Estimates, from a fitted model

Columns: ML-estimated thermal conductivity [W/(cm K)]; ML-estimated Debye temperature Θ_D [K]; ML-estimated bulk modulus [GPa]
RhSe1.9O0.1 [Pa-3, No. 205] | 0.037 270 122
TbAg4V2 | 0.11 250 98
Ni2As0.02Sb0.98Te2 | 0.17 200 47.9
YbAgTe2 | 0.0080 160 48.1
Ho0.65Sm0.35SbO3 [C2/c, No. 15] | 0.016 310 85
TmCoSb | 0.024 270 106
In0.3Sn0.7Te | 0.012 190 36.3
LuAg3Sm4 | 0.076 160 55
Zr2PtNi | 0.17 270 152
Fe7As8 | 0.042 410 108
Re3S4F | 0.027 220 42.8
AlGe2HO6 [P-1, No. 2] | 0.058 510 68
OMgN | 0.064 560 73
K3LiGaBi3Te8 | 0.0043 150 21.4
GdMoSe4Cl | 0.012 180 31.7
LiMnF3 | 0.026 470 74